Estimated by a model fitted to DFT

Task: estimate the ML-estimated HSE06 result for Li replacing a Hf atom paired with Ta on the Hf site in ferroelectric orthorhombic HfO2.
Answer: binding energy (positive if they attract) (Li_Hf(-3) + Ta_Hf(-3) → Li_Hf–Ta_Hf(-6)) -1.05 eV

Task: estimate the estimated HSE06 result for P on the Si site complexed with vanadium in an interstitial position in β-silicon carbide.
Answer: binding energy E_b for P_Si (q = +1) + vanadium_i (q = +2) ⇌ (P_Si-vanadium_i) (q = +3) (energy cost of separating the pair) -0.89 eV

Q: What does ML-estimated HSE06 give for carbon in place of one hafnium atom beside a B_Zr substitution in HfZrO4 (Pc) (an ordered alloy)?
A: The binding energy (positive if they attract) (B_Zr(0) + C_Hf(0) → B_Zr–C_Hf(0)) is 1.19 eV.

Q: What does surrogate HSE06 give for the Ge_Si substitutional defect with the Cr_i defect as its nearest neighbour in low quartz (SiO2)?
A: The binding energy (positive if they attract) (Fermi level at the valence band's top) is 0.11 eV.

Q: What does ML-estimated HSE06 give for Ti interstitial with charge +1 in C (Fd-3m) (diamond-cubic)?
A: The migration barrier is 2.05 eV.

Q: What does ML-predicted HSE06 give for Si substituting for In beside Fe substituting for In in bixbyite In2O3?
A: The binding energy (attraction positive) for Fe_In(-1) + Si_In(+1) → Fe_In–Si_In(0) is 0.49 eV.

Task: estimate the ML-estimated HSE06 result for a complex of a single Te atom replacing N and the Mn_Al substitutional defect at nearest-neighbour separation in 2H-AlN.
Answer: binding energy (positive if they attract) (Mn_Al(+2) + Te_N(+1) → Mn_Al–Te_N(+3)) 0.31 eV

Q: What does ML-predicted HSE06 give for the Lu_Zr-O_i pair in monoclinic ZrO2?
A: The E_B (neutral) is 0.97 eV.

Q: What does estimated HSE06 give for Ga in place of one La atom next to a vacancy on the Al site in rhombohedral LaAlO3?
A: The binding energy with the Fermi level at the conduction band's bottom is -0.63 eV.

Task: estimate the ML-predicted HSE06 result for a complex of an As_In substitution and substitutional yttrium on the zinc sublattice in InGaZnO4 (P2/m) (an ordered alloy).
Answer: binding energy (positive if they attract) (between neutral defects) 0.31 eV

Q: What does ML-predicted HSE06 give for the -2 state of Ta_Ge–V_Ge pair in germanium?
A: The migration barrier is 1.51 eV.

Task: estimate the estimated HSE06 result for Ti substituting for W adjacent to a vacant W site in bulk 2H-WS2 (remark: shallow levels aren't counted).
Answer: charge transition level (-2/-3) below the conduction band minimum 0.17 eV

Task: estimate the ML-estimated HSE06 result for a nearest-neighbor pair of a zinc atom occupying a gallium site and scandium substituting for gallium in β-Ga2O3 (remark: shallow levels aren't counted).
Answer: 0/-1 transition level relative to the CBM (downward) 3.2 eV

Task: estimate the ML-estimated HSE06 result for Hf on In's site next to P on In's site in In0.5Ga0.5As, with In and Ga in alternate (001) planes (the real alloy is mostly random).
Answer: binding energy with pair and constituents neutral 0.23 eV

Task: estimate the ML-HSE06 result for the nearest-neighbour pair of interstitial H and Sc on the Si sublattice in β-Si3N4.
Answer: binding energy (positive if they attract) (Sc_Si(-1) + H_i(+1) → Sc_Si–H_i(0)) 1.23 eV

Q: What does ML-predicted HSE06 give for C substituting for Al paired with Cu at an interstitial site at nearest-neighbour distance in α-Al2O3?
A: The complex binding energy, C_Al(-3) + Cu_i(0) → C_Al–Cu_i(-3) is 4.67 eV.